Estimated by a model fitted to DFT

surrogate HSE06 run on bixbyite Sc2O3, Hf_Sc-Zn_Sc complex (remark: shallow levels aren't counted) finished: thermodynamic +1/0 level above the valence band = 0.79 eV
ML-HSE06 run on diamond-cubic Ge [Fd-3m], interstitial Ni beside Al replacing a Ge atom finished: binding energy (positive if they attract) (Al_Ge(-1) + Ni_i(0) → Al_Ge–Ni_i(-1)) = 0.18 eV
surrogate HSE06 run on WSe2 [P63/mmc], interstitial boron diffusion, bulk 2H, charge -1 finished: energy barrier for diffusion (excluding formation) = 1.26 eV
ML-HSE06 run on 2H-WS2 [P63/mmc], H interstitial beside a Cr interstitial (remark: shallow levels aren't counted) finished: transition level above valence band (+1/0) = 1.26 eV
surrogate HSE06 run on hafnon, HfSiO4, Ta_Hf substitutional defect and substitutional F on the O site side by side (remark: shallow levels aren't counted) finished: E_C − ε(+2/+1) = 2.94 eV
ML-estimated HSE06 run on w-AlN, single As atom replacing N immediately neighbouring Be substituting for Al finished: association energy for As_N(+1) + Be_Al(-1) → As_N–Be_Al(0) = 1.66 eV
ML-estimated HSE06 run on zinc-blende GaP, W on the Ga site beside Si in place of one Ga atom (remark: shallow levels aren't counted) finished: thermodynamic charge transition level (+1/0) from the valence band = 1.55 eV
surrogate HSE06 run on SiGe, ordered as zinc blende (the real alloy is random), Au on Si's site next to interstitial N finished: charge-neutral pair binding energy = 0.76 eV
ML-HSE06 run on m-HfO2, Se_O-Ti_Hf complex finished: charge-conserving binding energy for Se_O(0) + Ti_Hf(-2) → Se_O–Ti_Hf(-2) = 0.74 eV
ML-HSE06 run on HfZrO4 [Pc], Ga_Zr-H_i pair, an ordered alloy finished: binding energy with pair and constituents neutral = 4.98 eV
ML-HSE06 run on silicon, Sb on Si's site next to Zn on Si's site (remark: shallow levels aren't counted) finished: 0/-1 level below the conduction band minimum = 0.85 eV
surrogate HSE06 run on ZB GaAs, Na interstitial beside F on the As site (remark: shallow levels aren't counted) finished: transition level above valence band (+3/+1) = 0.28 eV